# Estimates from a network trained on simulations for possibly hypothetical materials (not simulated directly)

Formula	Space group	Functional	Formation energy per atom [eV atom⁻¹]
LiCu(SO4)F	P-1	ML-r2SCANh	-1.7